ML estimates (not calculations):

ML-r2SCAN+U shifted to the HSE06 gap run on V4ZnNi5O16 (space group Amm2) finished: threshold energy for direct absorption of 10 per micrometer = 4.0 eV
ML-r2SCAN+rVV10 shifted to the HSE06 gap run on CuAg4I5 (space group C2/m) finished: threshold energy for direct absorption of 10 per micrometer = 3.6 eV
ML-r2SCAN+rVV10 shifted to the HSE06 gap run on S7H14ClNO6 (space group P-1) finished: threshold energy for direct absorption of 10 per micrometer = 4.6 eV
ML-r2SCAN+U shifted to the HSE06 gap run on NaLiNiPO4F (space group P21/c) finished: threshold energy for direct absorption of 10 per micrometer = 6.5 eV